Compound & Space group & Case & Functional & Result \\
\hline
Sn2Zr5C3 & R-3m & (0001) slab & ML-r²SCAN & r²SCAN adsorption energy of CO -3.29 eV \\
VS2 (vanadium disulfide) & P6_3/mmc & (0001) slab & ML-RPBE & CO adsorption energy (RPBE) -0.01 eV \\
Mn2Gd2O7 & Ima2 & (100) slab & an ML model of the study of adsorption in HSE06 (starting from r2SCAN+rVV10's structures) & hydrogen adsorption energy calculated with the HSE06 hybrid functional -2.13 eV \\
InPt2Y & Amm2 & (001) slab & ML-r²SCAN & DFT-r2SCAN adsorption energy of atomic fluorine -1.74 eV \\
AuPtPd4 & P4/mmm & (211) slab & ML-RPBE & DFT-RPBE adsorption energy E_ads of H -0.45 eV \\
InPt3Si4 & P21/m & (001) surface & ML-RPBE & CO adsorption energy (RPBE) -0.34 eV \\
Pd3LaSe4 & Pm-3n & (210) slab & ML-r²SCAN & r²SCAN adsorption energy of HCOO -1.90 eV \\
Ag3Rh4Mn & I4/mmm & (112) slab & ML-RPBE & DFT-RPBE adsorption energy E_ads of N -0.40 eV \\